Estimates, from a fitted model

For each compound: ML-estimated formation enthalpy [eV/atom]; ML-estimated bulk modulus [GPa]
CH₃LaO₇Se = -1.7 47.7
La4Co2O9 = -3.0 125
Se3Au2 = 0.00 32.3
Tb₂Zr₃Fe₆O₁₅ (terbium zirconium iron oxide) = -2.7 153
Cl1 Sb1 Te1 = -0.45 26.3
F1 O4 Se1 Tb1 = -2.3 70
intermetallic Ni₃Pb = -0.01 144
NiGe₃ (nickel germanide) = -0.15 112
Ag2O3Zr = -1.9 114
intermetallic Mo₁.₂₅Pt₀.₇₅ = -0.25 283
Cl3 Fe1 O9 = -0.30 22.8
In₇GaO₁₂ (indium gallium oxide) = -2.0 184
intermetallic TbMn₂Cu = -0.13 78
Sm2Hf2O7 = -3.8 175
Cs4MnBr6 [R-3c] = -1.9 13.8
F6 K2 Te1 = -2.6 22.2
B1 Mo1 Sn1 = -0.23 167
Au₃Sb₄ (gold antimonide) [R3̄m, #166] = -0.07 70
Pd1 S3 Si1 = -0.66 26.2
Zr₀.₉Y₀.₁O₁.₉₂₆ (zirconium yttrium oxide) = -3.8 183
B2 Cr1 S3 = -0.64 56
Pr₃In₄Co₇O₂₁ (praseodymium indium cobalt oxide) = -2.0 174
Te3C2Br6O10 = -0.79 14.1
YbRh = -0.73 117